Estimates, from a fitted model

Columns: ML-estimated heat of formation [eV atom⁻¹]; ML-estimated volume per atom [Å³]
K4AcY2F13 is -3.92, 16.42
AcOF (actinium oxyfluoride) is -4.19, 17.50
U2Bi2O7 is -2.69, 14.91
Na5NpSn3 is -0.31, 28.8
Ra2Tb3F13 is -4.29, 15.14
K2NaAmCl6 [Fm-3m] is -2.31, 29.4
GdPaAg6Te7 is -0.59, 27.8
ThMg3 is -0.06, 25.2
AmTe2 is -1.28, 29.5
Ce2U7 is -0.04, 23.2
U2GeH4O10 is -2.24, 12.77
O4PuSi [I4_1/amd] is -3.34, 12.38
AcI3 (actinium iodide) [P6_3/m] is -1.90, 40.9
PuS2 (plutonium disulfide) is -1.86, 20.7
GdTh2 is -0.06, 33.1
PuCl4 (plutonium tetrachloride) is -2.01, 27.7